Values estimated by a neural network for materials that may not exist:

titanium niobium thallium carbide (Ti3NbTl2C2) (P3m1, trigonal) by ML-DFT (r2SCAN) → plasma energy ħω_p (r2SCAN) 3.30 eV
Ni-Pt-Rb compound Ni3PtRb8 (C2/m, monoclinic) by ML-r2SCAN+rVV10 → plasma energy 1.74 eV
hafnium titanium boride (HfTi3B8) (P6/mmm, hexagonal) by ML-DFT (r2SCAN) → plasma energy 3.93 eV
hafnium tin boride (Hf3Sn2B3) (P-6m2, hexagonal) by ML-DFT (r2SCAN) → plasma energy 4.49 eV